Surrogate-model predictions for known or invented materials.

Formula; Symmetry; System; Functional; Remark; Result
In2AlP3; C2; -; ML-HSEsol; without LO-TO splitting; highest Γ-point phonon frequency 426 cm^-1
MnHPO3·H2O; #9; at 300 K; ML-r²SCAN+U; -; lattice thermal conductivity κl in the absence of isotopic disorder 1.98 W m⁻¹ K⁻¹